# Properties predicted by machine learning for materials that may not exist (not calculations)

CrTiO2N (No. 9)
functional: ML-DFT (r2SCAN)
heat of formation: -2.30 eV per atom

Mn2Zn4Ni3Te12 (No. 82)
functional: ML-r2SCAN+rVV10
heat of formation: -0.29 eV per atom